Surrogate-model predictions

estimated HSE06 predicts that the phosphorus-yttrium pair (P(N)–Y(Ga)) in GaN (gallium(III) nitride) has a binding energy E_b for P(N)^+ + Y(Ga)^0 + 4 h⁺ -> (P(N)–Y(Ga))^5+ (positive means attraction) of 0.24 eV.
estimated r2SCAN predicts that C(i) migration in α-quartz silicon dioxide (q = -2) has a migration barrier of 2.07 eV.
ML-predicted r2SCAN gives Co(i) migration in Ge (germanium) (q = +2) a migration barrier of 0.39 eV.
ML-estimated HSE06 gives the nitrogen-strontium pair (N(Si)–Sr(C)) in 4H-carborundum a binding energy E_b for n-type limit, E_F = E_c (positive means attraction) of 2.15 eV.
surrogate HSE06 predicts that the oxygen-yttrium pair (O(N)–Y(Al)) in AlN (aluminium nitride) has a binding energy E_b for E_F = E_v + E_g/2 (positive means attraction) of 0.54 eV.
ML-HSE06 predicts that the silver-calcium pair (Ag(Zr)–Ca(Zr)) in monoclinic ordered Hf0.5Zr0.5O2 (Pc, #7) (ordered arrangement of the alloy atoms) (remark: shallow levels aren't counted) has a (2-/3-) thermodynamic transition level below the conduction band edge of 4.05 eV.
ML-HSE06 gives the gallium-vacancy pair (Ga(C)–V(C)) in cubic C (carbon) (Fd-3m, #227) a binding energy E_b for Ga(C)^- + V(C)^2- -> (Ga(C)–V(C))^3- (positive means attraction) of 6.52 eV.
surrogate HSE06 predicts that interstitial Co next to interstitial O in InGaZnO4 (P2/m) (an ordered alloy) (remark: shallow levels aren't counted) has a (3+/2+) thermodynamic transition level above the valence band edge of 0.28 eV.
ML-HSE06 gives the molybdenum-zirconium pair (Mo(Al)–Zr(Al)) in sapphire (aluminium oxide) a binding energy E_b for E_F = E_v + E_g/2 (positive means attraction) of 0.08 eV.
surrogate r2SCAN predicts that Re migration by the interstitial mechanism in Si (Fd-3m) (diamond-cubic, charge +2) has a migration barrier of 1.57 eV.
ML-HSE06 predicts that Y on Hf's site next to interstitial Li in monoclinic HfO2 (P21/c) has a binding energy E_b for Y(Hf)^- + Li(i)^- -> (Y(Hf)–Li(i))^2- (positive means attraction) of -0.02 eV.
estimated HSE06 predicts that Hf on Al's site next to Nb on La's site in rhombohedral LaAlO3 (R-3c) (remark: shallow levels aren't counted) has a (3+/2+) thermodynamic transition level above the valence band edge of 2.94 eV.
estimated r2SCAN gives Hf(i) migration in ZnSe (zinc(II) selenide) (q = +1) a migration barrier of 1.53 eV.
ML-estimated HSE06 predicts that Y on B's site next to interstitial Li in BN (F-43m) has a binding energy E_b for Y(B)^0 + Li(i)^- -> (Y(B)–Li(i))^- (positive means attraction) of 1.62 eV.
ML-estimated HSE06 predicts that the tellurium-chromium pair (Te(O)–Cr(i)) in A-lanthanum(III) oxide has a binding energy E_b for Te(O)^0 + Cr(i)^- -> (Te(O)–Cr(i))^- (positive means attraction) of 0.66 eV.
estimated HSE06 predicts that As on O's site next to a vacancy of Ga in β-Ga2O3 (C2/m) (remark: shallow levels aren't counted) has a (3-/4-) thermodynamic transition level above the valence band edge of 4.03 eV.